Estimates, from a fitted model

Note that the room-temperature ML-estimated Debye characteristic temperature of SmNi2Se2C is 275 K.